None of the values below was calculated or measured; each is a machine-learned estimate of what the named method would yield. Some random noise has been added.

The estimated DFT (r2SCAN) interface segregation energy (lowest-energy interface site minus semiconductor bulk site) for a substitutional In atom at the boundary between Si(111) and a film of CuGa2 (relaxed from COD 1524302) (remark: an idealized interface) is -1.0 eV.
If you need the segregation energy (final minus initial energy as the dopant leaves the semiconductor interior for the best interface site) for an extra Co atom between lattice sites at the buried interface of a-SiO2-covered Ge(001) (remark: an idealized interface; a learned potential made the glass), estimated DFT (r2SCAN) gives -0.1 eV.
With the estimated DFT (r2SCAN) functional, the segregation energy (final minus initial energy as the dopant leaves the semiconductor interior for the best interface site) for interstitial W at the interface that Ge(001) forms with NiGe (remark: an idealized interface) works out to about -2.59 eV.
For one Ag atom in an interstitial position in the interfacial region of Sc/SiGe(001) (remark: an idealized interface), the estimated DFT (r2SCAN) segregation energy (negative when the best interface site is more stable than a site inside the semiconductor) is -1.3 eV.
For a system consisting of an interstitial Ti atom at the NbCr2 (relaxed from COD 1524739)/Si(001) interface (remark: an idealized interface), the estimated DFT (r2SCAN) interfacial segregation energy is about -2.15 eV.
If you need the segregation energy per atom (most stable interface position minus a position inside the semiconductor) for one Al atom in an interstitial position at the interface of Si(001) with an overlayer of RhSb (remark: an idealized interface), estimated DFT (r2SCAN) gives -2.61 eV.
Result for an extra F atom between lattice sites at the Si(001) face beneath a layer of a-Y0.8Sr0.2O1.4 (remark: an idealized interface; a learned potential made the glass), estimated DFT (r2SCAN) level, dopant segregation energy (best interface site relative to the semiconductor interior, negative if the interface is preferred): about -1.9 eV.
Within the estimated DFT (r2SCAN) approximation, the segregation energy (energy change on moving the dopant from inside the semiconductor to its most stable interface site) for the Au/SiGe(001) heterointerface hosting an extra Cr atom between lattice sites (remark: an idealized interface) takes the value about -1.1 eV.
The estimated DFT (r2SCAN) value of the segregation energy per dopant atom for VIr on Si(111) with a single vanadium interstitial at the interface (remark: an idealized interface) is about -1.10 eV.
According to estimated DFT (r2SCAN), the interface segregation energy (referenced to the dopant inside the semiconductor, negative if the best interface site attracts it) for B at a site normally held by Si at the interface between a-Y0.8Al0.2O1.5 and Si(001) (remark: an idealized interface; a learned potential made the glass) equals 0.09 eV.
The short answer is that the estimated DFT (r2SCAN) segregation energy per atom (most stable interface position minus a position inside the semiconductor) for a single Zn atom replacing Si at the plane of contact between Ba and SiGe(110) (remark: an idealized interface) is -1.2 eV.
Turning to a single Pt interstitial located at the Si(001)/Er5Si3 (Mn5Si3 type) boundary (remark: an idealized interface), the estimated DFT (r2SCAN) segregation energy (best interface site versus semiconductor bulk, negative values favour pile-up) amounts to about -3.6 eV.
Estimated DFT (r2SCAN) segregation energy (best interface site versus semiconductor bulk, negative values favour pile-up) for an extra Nb atom between lattice sites in the interfacial region of Ni3Ge/Si(001) (remark: an idealized interface): about -2.34 eV.
This section concerns the Gd5Si3 (relaxed from COD 1533596)/Si(111) heterointerface hosting one Co atom in an interstitial position (remark: an idealized interface), whose solute segregation energy (energy with the dopant at its preferred interface site less that with it in the semiconductor) in estimated DFT (r2SCAN) is -2.1 eV.
As for one H atom in an interstitial position at the interface of Si(110) with an overlayer of HfRu (relaxed from COD 1538250) (remark: an idealized interface), the dopant segregation energy (positive if the dopant prefers the semiconductor interior to every interface site) with estimated DFT (r2SCAN) comes out at about -1.0 eV.
Estimated DFT (r2SCAN) predicts the interfacial segregation energy (energy at the preferred interface site, taking the semiconductor interior as zero) for the B interstitial where La5Si3 meets Ge(111) (remark: an idealized interface) to be -4.4 eV.
